# Learned estimates of DFT results for materials that may not exist

SnSrSiO$_{5}$ in Pc, monoclinic | ML-r2SCAN (remark: without LO-TO splitting) | maximum zone-center phonon frequency (no LO-TO splitting): 989 cm-1
NbGdSr$_{4}$O$_{8}$ in Cmmm, orthorhombic | ML-r²SCAN+U (remark: without LO-TO splitting) | maximum zone-center phonon frequency (no LO-TO splitting): 788 cm-1
Mo$_{3}$HgY$_{4}$O$_{16}$ in P2/c, monoclinic | ML-r2SCAN (remark: without LO-TO splitting) | maximum zone-center phonon frequency (no LO-TO splitting): 887 cm-1
Ca(HSO$_{3}$)$_{2}$·H$_{2}$O in P$\bar{1}$, triclinic | ML-r2SCAN (remark: without LO-TO splitting) | maximum zone-center phonon frequency (no LO-TO splitting): 3527 cm-1
NpPb$_{2}$Rb$_{3}$S$_{6}$ in C2/m, monoclinic | ML-r²SCAN+rVV10 (remark: without LO-TO splitting) | maximum zone-center phonon frequency (no LO-TO splitting): 285 cm-1
CaSrGe$_{2}$P$_{4}$ in I4/mmm, tetragonal | ML-r2SCAN (remark: without LO-TO splitting) | maximum zone-center phonon frequency (no LO-TO splitting): 392 cm-1
Ac2Ge2O7 in Cmc21 | ML-r2SCAN (remark: without LO-TO splitting) | maximum zone-center phonon frequency (no LO-TO splitting): 819 cm-1
Zn7Be8IrS16 in P3m1 | ML-r²SCAN+rVV10 (remark: without LO-TO splitting) | maximum zone-center phonon frequency (no LO-TO splitting): 624 cm-1